# Predictions of a model fitted to DFT for materials that may not exist (not calculations)

We ran ML-r2SCAN on Ba6Sr7La3Y4In4 (space group P63/mmc) and found that its formation energy is -0.19 eV atom⁻¹.
When eta-Zr₃V₃N is calculated with ML-r2SCAN, the formation energy is -0.57 eV atom⁻¹.
When Li2MgHfTa2W3O18 (space group P3) is calculated with ML-HSE06, the formation energy is -2.58 eV atom⁻¹.
When Ba3Al2S5F2 (space group I4/mmm) is calculated with ML-r2SCAN, the formation energy is -2.48 eV atom⁻¹.